Estimates, from a fitted model

Columns: ML-estimated band gap [eV]; ML-estimated volume per atom [Å³/atom]; ML-estimated shear modulus G [GPa]
CsAg0.1Na0.9Se: 2.48 34 9
Zn3Rb2Te4: 2.59 33 12
BRhO3: 2.46 9.0 120
CdSe0.81S0.19: 1.80 27 16
Te0.05CdSe0.95: 1.67 28 16
Sr3N0.92O0.06La0.1Sb0.9: 1.10 28 37
Mg2Ge0.94Si0.06: 0.70 22 47
Cd2Sc2Ca3S2O5: 3.41 15.6 47
VLaBr5O16: 3.53 15.6 15
KZn2BO3F2: 6.00 14.7 20
ZnCd3Se2Cl4: 2.85 25 13
LuTlSe3: 1.25 27 17
InAgTe2O6 (Pnma): 3.42 14.9 26
LaAgGeS4: 2.85 23 22
SnI3.76Br0.24O12: 3.77 15.7 19
Cs2BaTa2O7 (I4/mmm): 3.73 16.6 46